# Properties predicted by machine learning for materials that may not exist (not calculations)

Q: What does ML-r2SCAN give for CAu₂In (Fm3̄m)?
A: The room-temperature resistivity is 22.9 μΩ cm.

Q: What does ML-r2SCAN give for Hf₂Zr₅B₄N₄ (P6₃/mmc)?
A: The plasma energy ħω_p is 3.01 eV.

Q: What does ML-r2SCAN give for Rb3Hf5Ti2MnGa2O20 (Pm)?
A: The B0 is 92 GPa.

Task: estimate the ML-r2SCAN result for SrZn₃Sn₄O₁₂ (Im3̄) (at T = 300 K).
Answer: lattice thermal conductivity κ_pure of isotopically pure material 5.8 W/(m·K)

Task: estimate the ML-r2SCAN result for In₂GaCu₃Te₂SeS₃ (P1̄).
Answer: hole effective mass mp* 0.79 m_e

Q: What does ML-r2SCAN give for LaPd₃Zn₉ (C2/m)?
A: The heat of formation is -0.42 eV/atom.

Q: What does ML-r²SCAN on a learned potential's paths give for migration of the tellurium interstitial in Sr₂Y₅Sc₆Ga₂Te₁₃ (P6₃/mmc) (path: the easiest)?
A: The barrier height for migration is 0.76 eV.

Q: What does ML-r²SCAN+rVV10 give for I4̄ Cu₂ZnSnS₄(100) covered by I4/mmm Pt₂Si(100) (remark: this method failed a lab check)?
A: The work of separation is 1.56 J m-2.